A fitted model's guesses (not first-principles results):

Calculations on the PbSnO3–LaAlxSc1−xO3 (x = 0.5) heterointerface on a (001) PrScO3 substrate with an ML model of a dielectric-dependent hybrid with spin–orbit coupling (remark: this method failed a lab check) yield a CBM of LaAl0.5Sc0.5O3 relative to PbSnO3 of 2.6 eV.
With an ML model of a dielectric-dependent hybrid with spin–orbit coupling, we obtain for SrHf0.5Sn0.5O3/Sr0.5Pb0.5Sn0.5Ti0.5O3 on BaHf0.5Sn0.5O3(001) (remark: this method failed a lab check) a CBM of Sr0.5Pb0.5Sn0.5Ti0.5O3 relative to SrHf0.5Sn0.5O3 of -1.6 eV.
Calculations on the La0.5Bi0.5Ga0.5In0.5O3–CaHfO3 heterointerface on a (001) SrHfO3 substrate with an ML model of a dielectric-dependent hybrid with spin–orbit coupling (remark: this method failed a lab check) yield a CBM of CaHfO3 relative to La0.5Bi0.5Ga0.5In0.5O3 of 1.8 eV.
With an ML model of a dielectric-dependent hybrid with spin–orbit coupling, we obtain for the KxNa1−xSbO3 (x = 0.5)–CaSnO3 heterointerface on a (001) LSAT substrate (remark: this method failed a lab check) a CBM of CaSnO3 relative to K0.5Na0.5SbO3 of 2.6 eV.
With an ML model of a dielectric-dependent hybrid with spin–orbit coupling, we obtain for the β-(InxGa1−x)2O3 (x = 0.125)–β-(AlxGa1−x)2O3 (x = 0.375) heterointerface on a (010) β-Al0.5In0.5GaO3 substrate (remark: this method failed a lab check) a CBM of β-Al0.75Ga1.25O3 relative to β-In0.25Ga1.75O3 of 0.9 eV.
With an ML model of a dielectric-dependent hybrid with spin–orbit coupling, we obtain for Sr0.5Pb0.5Zr0.25Ti0.75O3/KNbO3 on Sr0.5Pb0.5ZrO3(001) (remark: this method failed a lab check) a CBM of KNbO3 relative to Sr0.5Pb0.5Zr0.25Ti0.75O3 of -0.5 eV.
With an ML model of a dielectric-dependent hybrid with spin–orbit coupling, we obtain for the LaScO3–Sr0.5Pb0.5Sn0.5Ge0.5O3 heterointerface on a (001) K0.5Ag0.5TaO3 substrate (remark: this method failed a lab check) a CBM of Sr0.5Pb0.5Sn0.5Ge0.5O3 relative to LaScO3 of -3.3 eV.
Calculations on Sr0.5Pb0.5Hf0.25Ti0.75O3/NaTa0.5Sb0.5O3 on KTaO3(001) with an ML model of a dielectric-dependent hybrid with spin–orbit coupling (remark: this method failed a lab check) yield a CBM of NaTa0.5Sb0.5O3 relative to Sr0.5Pb0.5Hf0.25Ti0.75O3 of 0.6 eV.
Calculations on AgNbO3/K0.5Na0.5Ta0.25Nb0.75O3 on PrScO3(001) with an ML model of a dielectric-dependent hybrid with spin–orbit coupling (remark: this method failed a lab check) yield a CBM of K0.5Na0.5Ta0.25Nb0.75O3 relative to AgNbO3 of 0.2 eV.
Calculations on the β-AlGaO3–β-AlInxGa1−xO3 (x = 0.5) heterointerface on a (010) β-AlGaO3 substrate with an ML model of a dielectric-dependent hybrid with spin–orbit coupling (remark: this method failed a lab check) yield a CBM of β-AlIn0.5Ga0.5O3 relative to β-AlGaO3 of -1.2 eV.
With an ML model of a dielectric-dependent hybrid with spin–orbit coupling, we obtain for the PbHfxTi1−xO3 (x = 0.25)–BaTiO3 heterointerface on a (001) SrSn0.5Ti0.5O3 substrate (remark: this method failed a lab check) a CBM of BaTiO3 relative to PbHf0.25Ti0.75O3 of 0.0 eV.
Calculations on the β-Al0.5In0.25Ga1.25O3–β-AlInxGa1−xO3 (x = 0.5) heterointerface on a (001) β-Al1.25Ga0.75O3 substrate with an ML model of a dielectric-dependent hybrid with spin–orbit coupling (remark: this method failed a lab check) yield a CBM of β-AlIn0.5Ga0.5O3 relative to β-Al0.5In0.25Ga1.25O3 of -0.1 eV.
Calculations on AgNbO3/NaTa0.5Nb0.5O3 on SrSnO3(001) with an ML model of a dielectric-dependent hybrid with spin–orbit coupling (remark: this method failed a lab check) yield a CBM of NaTa0.5Nb0.5O3 relative to AgNbO3 of 0.5 eV.
Calculations on the BaTiO3–La0.5Y0.5Al0.25Sc0.75O3 heterointerface on a (001) KTaO3 substrate with an ML model of a dielectric-dependent hybrid with spin–orbit coupling (remark: this method failed a lab check) yield a CBM of La0.5Y0.5Al0.25Sc0.75O3 relative to BaTiO3 of 3.0 eV.
With an ML model of a dielectric-dependent hybrid with spin–orbit coupling, we obtain for the β-(InxGa1−x)2O3 (x = 0.125)–β-(AlxGa1−x)2O3 (x = 0.75) heterointerface on a (−201) β-AlSc0.5Ga0.5O3 substrate (remark: this method failed a lab check) a CBM of β-Al1.5Ga0.5O3 relative to β-In0.25Ga1.75O3 of 1.5 eV.
Calculations on Sr0.5Pb0.5SnO3/Ba0.5Sr0.5GeO3 on KTaO3(001) with an ML model of a dielectric-dependent hybrid with spin–orbit coupling (remark: this method failed a lab check) yield a CBM of Ba0.5Sr0.5GeO3 relative to Sr0.5Pb0.5SnO3 of -2.2 eV.
Calculations on the β-(InxGa1−x)2O3 (x = 0.25)–β-Al0.25In0.25Ga1.5O3 heterointerface on a (010) β-Al1.5In0.5O3 substrate with an ML model of a dielectric-dependent hybrid with spin–orbit coupling (remark: this method failed a lab check) yield a CBM of β-Al0.25In0.25Ga1.5O3 relative to β-In0.5Ga1.5O3 of 0.5 eV.
With an ML model of a dielectric-dependent hybrid with spin–orbit coupling, we obtain for KTaO3/NaSbO3 on LaScO3(001) (remark: this method failed a lab check) a CBM of NaSbO3 relative to KTaO3 of -1.4 eV.
Calculations on the Ba0.5Sr0.5Zr0.5Sn0.5O3–Ba0.5Pb0.5Zr0.5Hf0.5O3 heterointerface on a (001) Ba0.5Ca0.5Zr0.5Hf0.5O3 substrate with an ML model of a dielectric-dependent hybrid with spin–orbit coupling (remark: this method failed a lab check) yield a CBM of Ba0.5Pb0.5Zr0.5Hf0.5O3 relative to Ba0.5Sr0.5Zr0.5Sn0.5O3 of -1.3 eV.
Calculations on the SrGeO3–La0.5Y0.5Al0.75Lu0.25O3 heterointerface on a (001) BaGeO3 substrate with an ML model of a dielectric-dependent hybrid with spin–orbit coupling (remark: this method failed a lab check) yield a CBM of La0.5Y0.5Al0.75Lu0.25O3 relative to SrGeO3 of 3.9 eV.
Calculations on the SrHfO3–LaLuO3 heterointerface on a (001) KNbO3 substrate with an ML model of a dielectric-dependent hybrid with spin–orbit coupling (remark: this method failed a lab check) yield a CBM of LaLuO3 relative to SrHfO3 of 1.2 eV.
Calculations on the β-(AlxGa1−x)2O3 (x = 0.75)–β-(InxGa1−x)2O3 (x = 0.125) heterointerface on a (001) β-Al1.25In0.5Ga0.25O3 substrate with an ML model of a dielectric-dependent hybrid with spin–orbit coupling (remark: this method failed a lab check) yield a CBM of β-In0.25Ga1.75O3 relative to β-Al1.5Ga0.5O3 of -1.4 eV.
With an ML model of a dielectric-dependent hybrid with spin–orbit coupling, we obtain for the Ba0.5Ca0.5Hf0.25Ti0.75O3–YScxIn1−xO3 (x = 0.5) heterointerface on a (001) PbHfO3 substrate (remark: this method failed a lab check) a CBM of YSc0.5In0.5O3 relative to Ba0.5Ca0.5Hf0.25Ti0.75O3 of 2.5 eV.
With an ML model of a dielectric-dependent hybrid with spin–orbit coupling, we obtain for the La0.5Bi0.5Al0.75Sc0.25O3–NaSbO3 heterointerface on a (001) SrTiO3 substrate (remark: this method failed a lab check) a CBM of NaSbO3 relative to La0.5Bi0.5Al0.75Sc0.25O3 of -2.0 eV.